Machine-learning estimates, not calculations

formula & space group & case & functional & migration barrier [eV] \\
\hline
wurtzite beryllium oxide & P63mc, No. 186 & Cl–vacancy pair moving on the O sublattice, charge state -1 & estimated r2SCAN meta-GGA & 5.52 \\
ZrSiO4 & I41/amd & Y migration by the interstitial mechanism, zircon-type, charge +1 & ML-estimated r2SCAN meta-GGA & 0.32 \\
Ag & Fm-3m & Ta migration by the vacancy mechanism, fcc, on Ag's site, paired with a vacancy of Ag & ML-r2SCAN meta-GGA & 0.7 \\
monoclinic hafnium oxide & P21/c, No. 14 & interstitial vanadium diffusion, charge state +3 & ML-predicted r2SCAN meta-GGA & 2.6 \\
4H-silicon carbide & P63mc, No. 186 & Fe_i diffusion, charge state +3 & ML-r2SCAN meta-GGA & 2.74 \\
zinc-blende boron nitride & F-43m, No. 216 & Y–vacancy pair moving on the B sublattice, charge state -3 & ML-HSE06 hybrid DFT & 3.73 \\
rhombohedral yttrium oxyfluoride & R-3m, No. 166 & Ca_i diffusion, charge state +2 & surrogate r2SCAN meta-GGA & 1.94 \\
anatase titanium dioxide & I41/amd, No. 141 & P_i diffusion, charge state -1 & estimated r2SCAN meta-GGA & 1.38 \\